Estimates for ideal, clean interfaces

When tetragonal MnAl (001) deposited on cubic RbHgF3 (100) is calculated with ML-r²SCAN+rVV10 (remark: this method failed a lab check: work of separation), the interface separation energy is 3.47 J m⁻².
We ran ML-r²SCAN+rVV10 on trigonal SiO2 (10-10) deposited on rhombohedral RbTbS2 (10-14) and found that its interface separation energy is 1.46 J m⁻².
We ran ML-r²SCAN+rVV10 on tetragonal TiGa3 (112) deposited on bixbyite Ho2O3 (100) (remark: this method failed a lab check: work of separation) and found that its interface separation energy is 1.16 J m⁻².
We ran ML-r²SCAN+rVV10 on face-centered cubic Pb (100) deposited on orthorhombic RbO (011) (remark: this method failed a lab check: work of separation) and found that its interface separation energy is 0.37 J m⁻².
When Nb-terminated aluminium diboride-structured NbB2 (0001) with a Cu (001) overlayer is calculated with ML-r²SCAN+rVV10 (remark: this method has passed no lab check, and failed one on pairs that react), the work of interfacial separation per unit area is 4.55 J m⁻².
We ran ML-r²SCAN+rVV10 on orthorhombic ScAlN2 (010) [wurtzite (10-10)] deposited on orthorhombic LiC (101) and found that its interface separation energy is 1.67 J m⁻².
We ran ML-r²SCAN+rVV10 on Sc(0001) on N-ended Ta2N(0001) (ε-Fe2N structure) (remark: this method has passed no lab check, and failed one on pairs that react) and found that its work of interfacial separation per unit area is 4.46 J m⁻².
We ran ML-r²SCAN+rVV10 on hexagonal PtSb (10-10) deposited on CsCl-type VTc (111) and found that its interface separation energy is 3.14 J m⁻².
We ran ML-r²SCAN+rVV10 on face-centered cubic Ac (111) deposited on cubic CoGa (110) and found that its interface separation energy is 2.53 J m⁻².
We ran ML-r²SCAN+rVV10 on antifluorite Rh2P (100) deposited on β-ZrMo2O8 (001) (remark: this method failed a lab check: work of separation) and found that its interface separation energy is 1.47 J m⁻².
When body-centered cubic Nb (100) deposited on L12 PaIr3 (100) is calculated with ML-r²SCAN+rVV10, the interface separation energy is 5.62 J m⁻².
We ran ML-r²SCAN+rVV10 on face-centered cubic Pt (111) deposited on tetragonal MnO2 (100) (remark: this method failed a lab check: work of separation) and found that its interface separation energy is 1.35 J m⁻².
When Ga(010) on TiN(110) (rock salt structure) is calculated with ML-r²SCAN+rVV10 (remark: this method has passed no lab check, and failed one on pairs that react), the work of interfacial separation per unit area is 2.27 J m⁻².
We ran ML-r²SCAN+rVV10 on P-31m Ta2N(10-10) on P3121 Se(10-10) (remark: this method failed a lab check: work of separation) and found that its interface separation energy is 3.17 J m⁻².
When orthorhombic Pd2B (101) deposited on P-Ti3AlC (111) is calculated with ML-r²SCAN+rVV10, the interface separation energy is 4.32 J m⁻².
We ran ML-r²SCAN+rVV10 on P63/mmc SrAgP(0001) on Pmn21 Cu2CdSiSe4(010) and found that its interface separation energy is 0.71 J m⁻².
When hexagonal Nb2GaC (0001) deposited on kesterite-type Cu2ZnSnS4 (100) is calculated with ML-r²SCAN+rVV10 (remark: this method failed a lab check: work of separation), the interface separation energy is 3.16 J m⁻².
When B1 KF (100) deposited on orthorhombic Sn2S3 (001) is calculated with ML-r²SCAN+rVV10, the interface separation energy is 0.19 J m⁻².
When Bi(0001) on S-ended Ti2SC(0001) (211 MAX structure) is calculated with ML-r²SCAN+rVV10 (remark: this method has passed no lab check, and failed one on pairs that react), the work of interfacial separation per unit area is 0.65 J m⁻².
We ran ML-r²SCAN+rVV10 on Pm-3m ZrRu(100) on Pnma Sb2Se3(100) (remark: this method failed a lab check: work of separation) and found that its interface separation energy is 3.23 J m⁻².
When Pu2C3-type Y2C3 (100) deposited on tetragonal Pt2Si (112) is calculated with ML-r²SCAN+rVV10, the interface separation energy is 2.62 J m⁻².
When hexagonal BaNiO3 (10-10) deposited on orthorhombic MgTi2O5 (001) is calculated with ML-r²SCAN+rVV10, the interface separation energy is 0.91 J m⁻².
When Sr(111) on SrO(001) (rock salt structure) is calculated with ML-r²SCAN+rVV10 (remark: this method failed a lab check: a work of adhesion's change between two substrates), the work of interfacial separation per unit area is 0.58 J m⁻².
We ran ML-r²SCAN+rVV10 on tetragonal Nb5Te4 (100) deposited on hexagonal PdTe (10-10) and found that its interface separation energy is 0.82 J m⁻².
When rhombohedral Ni3S2 (21-31) deposited on rhombohedral RbLuS2 (10-14) is calculated with ML-r²SCAN+rVV10 (remark: this method failed a lab check: work of separation), the interface separation energy is 0.86 J m⁻².
When Fm-3m ThN(110) on F-43m BN(110) is calculated with ML-r²SCAN+rVV10 (remark: this method failed a lab check: work of separation), the interface separation energy is 2.09 J m⁻².
When Fm-3m Rh(111) on R-3m GeSb2Te4(0001) is calculated with ML-r²SCAN+rVV10 (remark: this method failed a lab check: work of separation), the interface separation energy is 1.9 J m⁻².
When CuAu-type NbIr (100) deposited on cubic ZrOS (100) is calculated with ML-r²SCAN+rVV10 (remark: this method failed a lab check: work of separation), the interface separation energy is 2.75 J m⁻².
When monoclinic Ti8Se3 (001) deposited on face-centered cubic Al (100) is calculated with ML-r²SCAN+rVV10, the interface separation energy is 2.62 J m⁻².
When rhombohedral B13C2 (01-12) deposited on orthorhombic CdP2 (100) is calculated with ML-r²SCAN+rVV10 (remark: this method failed a lab check: work of separation), the interface separation energy is 2.38 J m⁻².
We ran ML-r²SCAN+rVV10 on α-Ga (111) deposited on B2 TmTl (110) and found that its interface separation energy is 1.94 J m⁻².
When B-terminated aluminium diboride-structured ScB2 (0001) with a Na (110) overlayer is calculated with ML-r²SCAN+rVV10 (remark: this method has passed no lab check, and failed one on pairs that react), the work of interfacial separation per unit area is 2.29 J m⁻².